Learned estimates of DFT results.

ML-DFT-r2SCAN run on SrCa4Si5 [P4/mmm] finished: elastic constant C44 = 34 GPa
ML-DFT-r2SCAN run on Hf2Ta2TiAl4Si4 [P21/c, No. 14] finished: elastic constant C44 = 111 GPa
ML-r2SCAN+rVV10 run on AgSnSiSe4 [I-4, No. 82] finished: elastic constant C44 = 7 GPa
ML-DFT-r2SCAN run on Hf2AlFe2As2S8 [R-3m, No. 166] finished: elastic constant C44 = 18 GPa
ML-DFT-r2SCAN run on Hf2IrPtZn4 [Amm2] finished: elastic constant C44 = 50 GPa
ML-DFT-r2SCAN run on LaB2N [R-3m, No. 166] finished: elastic constant C44 = 103 GPa
ML-r2SCAN+rVV10 run on Sr8As3P3C [R-3m, No. 166] finished: elastic constant C44 = 24 GPa
ML-DFT-r2SCAN run on Er4Ir7Ge6 [Pnc2, No. 30] finished: elastic constant C44 = 99 GPa